Machine-learning estimates (not calculations).

Task: estimate the ML-r2SCAN+rVV10 result for a cubic ThRh₃(110)/cubic CdSe(110) junction, coincidence cell 2 (remark: this method failed a lab check).
Answer: separation work 2.18 J/m²

Task: estimate the ML-r2SCAN+rVV10 result for P63/mmc Lu(10-10) on P-4m2 CdZnTe2(100) [zincblende (110)], fit 2 (remark: this method failed a lab check).
Answer: separation work 1.80 J/m²

Task: estimate the ML-r2SCAN+rVV10 result for a cubic ZnRh₂O₄(110)/orthorhombic SiS₂(100) junction (remark: this method failed a lab check).
Answer: separation work 0.82 J/m²

Task: estimate the ML-r2SCAN+rVV10 result for a cubic Pt(100)/cubic PbF₂(111) junction, coincidence cell 2 (remark: this method failed a lab check).
Answer: separation work 0.84 J/m²

Q: What does ML-r2SCAN+rVV10 give for a cubic Ag(110)/cubic Cu₃Au(110) junction (remark: this method failed a lab check)?
A: The separation work is 2.61 J/m².

Task: estimate the ML-r2SCAN+rVV10 result for Fm-3m Cu(111) on Fm-3m NbC(100) (remark: this method failed a lab check).
Answer: separation work 2.33 J/m²

Task: estimate the ML-r2SCAN+rVV10 result for a trigonal MgBr₂(0001)/W(110) (Im3̄m) junction (remark: this method failed a lab check).
Answer: separation work 0.35 J/m²

Q: What does ML-r2SCAN+rVV10 give for a hexagonal MoN(101̄0)/rhombohedral RbLaO₂(101̄4) junction, coincidence cell 3 (remark: this method failed a lab check)?
A: The separation work is 1.36 J/m².

Task: estimate the ML-r2SCAN+rVV10 result for a tetragonal AlGaAs₂(100) [zincblende (110)]/tetragonal InGaAs₂(001) [zincblende (100)] junction (remark: this method failed a lab check).
Answer: separation work 0.92 J/m²

Task: estimate the ML-r2SCAN+rVV10 result for a cubic BAs(110)/hexagonal CuS(0001) junction (remark: this method failed a lab check).
Answer: separation work 1.08 J/m²

Task: estimate the ML-r2SCAN+rVV10 result for a cubic IrP₃(110)/cubic AgBr(100) junction (remark: this method failed a lab check).
Answer: separation work 1.05 J/m²

Q: What does ML-r2SCAN+rVV10 give for a monoclinic Pt₅Se₄(001)/cubic BP(100) junction, coincidence cell 2 (remark: this method failed a lab check)?
A: The separation work is 1.84 J/m².

Q: What does ML-r2SCAN+rVV10 give for F-43m ZnS(110) on C2/c BiVO4(010) (remark: this method failed a lab check)?
A: The separation work is 0.59 J/m².

Task: estimate the ML-r2SCAN+rVV10 result for a tetragonal CoSn₂(110)/tetragonal ZnF₂(101) junction (remark: this method failed a lab check).
Answer: separation work 0.59 J/m²

Task: estimate the ML-r2SCAN+rVV10 result for a cubic Mg₃NF₃(100)/cubic NaCl(100) junction (remark: this method failed a lab check).
Answer: separation work 0.57 J/m²

Task: estimate the ML-r2SCAN+rVV10 result for a hexagonal TlInS₂(101̄2)/cubic LaAlO₃(110) junction (remark: this method failed a lab check).
Answer: separation work 0.85 J/m²

Q: What does ML-r2SCAN+rVV10 give for P42/mnm RuO2(110) on Pm-3m TiTc(111) (remark: this method failed a lab check)?
A: The separation work is 4.72 J/m².

Task: estimate the ML-r2SCAN+rVV10 result for Fm-3m ScS(100) on P63/mmc Zr2N2S(0001) (remark: this method failed a lab check).
Answer: separation work 1.39 J/m²

Task: estimate the ML-r2SCAN+rVV10 result for a monoclinic SrBiO₃(011)/tetragonal CdZnTe₂(100) [zincblende (110)] junction, coincidence cell 4 (remark: this method failed a lab check).
Answer: separation work 0.80 J/m²

Task: estimate the ML-r2SCAN+rVV10 result for a cubic YPt₃(110)/rhombohedral LiRhO₂(101̄4) junction (remark: this method failed a lab check).
Answer: separation work 2.54 J/m²

Task: estimate the ML-r2SCAN+rVV10 result for a cubic SrSe(100)/cubic CdTe(100) junction (remark: this method failed a lab check).
Answer: separation work 0.56 J/m²

Q: What does ML-r2SCAN+rVV10 give for a cubic SrO(100)/cubic YZn(100) junction (remark: this method failed a lab check)?
A: The separation work is 1.15 J/m².

Task: estimate the ML-r2SCAN+rVV10 result for an orthorhombic Ni₂Ge(101)/cubic CsHgF₃(110) junction (remark: this method failed a lab check).
Answer: separation work 1.39 J/m²

Task: estimate the ML-r2SCAN+rVV10 result for a cubic ZrRh₃(110)/tetragonal CuBS₂(101) junction (remark: this method failed a lab check).
Answer: separation work 2.65 J/m²

Task: estimate the ML-r2SCAN+rVV10 result for a cubic TmMg(110)/orthorhombic FeSe₂(101) junction (remark: this method failed a lab check).
Answer: separation work 2.71 J/m²

Q: What does ML-r2SCAN+rVV10 give for a hexagonal Lu(0001)/rhombohedral InBO₃(101̄1) junction (remark: this method failed a lab check)?
A: The separation work is 3.86 J/m².

Q: What does ML-r2SCAN+rVV10 give for Im-3m Ta(110) on Pm-3m Po(100) (remark: this method failed a lab check)?
A: The separation work is 2.80 J/m².

Q: What does ML-r2SCAN+rVV10 give for a cubic CdF₂(111)/cubic GaP(111)A junction, coincidence cell 3 (remark: this method failed a lab check)?
A: The separation work is 1.11 J/m².

Task: estimate the ML-r2SCAN+rVV10 result for an orthorhombic CaAg(010)/cubic ZnTe(100) junction, coincidence cell 2 (remark: this method failed a lab check).
Answer: separation work 1.34 J/m²

Q: What does ML-r2SCAN+rVV10 give for a tetragonal MgF₂(100)/cubic In₂O₃(110) junction (remark: this method failed a lab check)?
A: The separation work is 0.90 J/m².

Q: What does ML-r2SCAN+rVV10 give for a tetragonal IrO₂(110)/orthorhombic BaSiN₂(010) junction (remark: this method failed a lab check)?
A: The separation work is 1.29 J/m².

Task: estimate the ML-r2SCAN+rVV10 result for a tetragonal TaMoN(001)/orthorhombic CsPbBr₃(010) junction (remark: this method failed a lab check).
Answer: separation work 0.83 J/m²